{"compound": "LaNi3/ZnO (10-10) Schottky junction", "method": "ML-r2SCAN with HSE06 band edges", "remark": "this method failed a lab check", "electron barrier [eV]": -0.34}
{"compound": "BaSi on InAlAs2(001)", "method": "ML-r2SCAN with HSE06 band edges", "remark": "this method failed a lab check", "electron barrier [eV]": 0.30}
{"compound": "Ni3Sb on β-Ga2O3(001)", "method": "ML-r2SCAN with HSE06 band edges", "remark": "this method failed a lab check", "electron barrier [eV]": 0.98}
{"compound": "V4As3 on InGaP2(110)", "method": "ML-r2SCAN with HSE06 band edges", "remark": "this method failed a lab check", "electron barrier [eV]": 0.86}
{"compound": "ZrGe/Ga2AsP (001) Schottky junction", "method": "ML-r2SCAN with HSE06 band edges", "remark": "this method failed a lab check", "electron barrier [eV]": 0.96}
{"compound": "NbB2 on GaAs(001)", "method": "ML-r2SCAN with HSE06 band edges", "remark": "this method failed a lab check", "electron barrier [eV]": 0.56}
{"compound": "Li on 6H-SiC(0001)", "method": "ML-r2SCAN with HSE06 band edges", "remark": "this method failed a lab check", "electron barrier [eV]": 0.90}
{"compound": "ScB12/ZnTe (001) Schottky junction", "method": "ML-r2SCAN with HSE06 band edges", "remark": "this method failed a lab check", "electron barrier [eV]": 0.95}
{"compound": "LaPd3/GaN (10-10) Schottky junction", "method": "ML-r2SCAN with HSE06 band edges", "remark": "this method failed a lab check", "electron barrier [eV]": 1.10}
{"compound": "CrB/AlGaAs2 (001) Schottky junction", "method": "ML-r2SCAN with HSE06 band edges", "remark": "this method failed a lab check", "electron barrier [eV]": 0.91}
{"compound": "Au2Ga on diamond(001)", "method": "ML-r2SCAN with HSE06 band edges", "remark": "this method failed a lab check", "electron barrier [eV]": 4.59}
{"compound": "Nb6C5/Si (001) Schottky junction, with Te segregation", "method": "ML-r2SCAN with HSE06 band edges", "remark": "this method failed a lab check", "electron barrier [eV]": 0.28}